crystal; theory; remark; separation work [J/m^2]
zirconium (0001) deposited on lithium niobate (11−20); ML-r2SCAN+rVV10; this method failed a lab check; 3.00
copper (111) deposited on niobium disilicide (0001); ML-r2SCAN+rVV10; this method failed a lab check; 3.49
iridium (111) deposited on yttrium fluoride (001); ML-r2SCAN+rVV10; this method failed a lab check; 0.69
aluminum (001) deposited on vanadium carbide (110); ML-r2SCAN+rVV10; this method failed a lab check; 3.80
Ni(001) on Zr-ended CaZrO3(010) (orthorhombic perovskite structure); ML-r2SCAN+rVV10; this method failed a lab check; 1.83
lead (111) deposited on ruthenium diboride (110); ML-r2SCAN+rVV10; this method failed a lab check; 1.60
Hf(0001) on InTaO4(−111) (wolframite structure); ML-r2SCAN+rVV10; this method failed a lab check; 3.35
Bi(0001) on NaTaO3(010) (orthorhombic perovskite structure); ML-r2SCAN+rVV10; this method failed a lab check; 0.28
copper (111) deposited on cadmium fluoride (110); ML-r2SCAN+rVV10; this method failed a lab check; 1.04
iridium (001) deposited on beryllium aluminate (100); ML-r2SCAN+rVV10; this method failed a lab check; 2.05
silver (001) deposited on molybdenum monocarbide (10−11); ML-r2SCAN+rVV10; this method failed a lab check; 2.33
CuZn (110) deposited on niobium pentoxide (110); ML-r2SCAN+rVV10; this method failed a lab check; 0.83
lead (111) deposited on rutile-structured germanium dioxide (100); ML-r2SCAN+rVV10; this method failed a lab check; 0.42
CuAu(101) on BaSO4(100) (baryte structure); ML-r2SCAN+rVV10; this method failed a lab check; 0.47
aluminum (111) deposited on bismuth oxychloride (001); ML-r2SCAN+rVV10; this method failed a lab check; 0.30
silver (001) deposited on Ti-terminated titanium tin carbide (0001); ML-r2SCAN+rVV10; this method failed a lab check; 3.27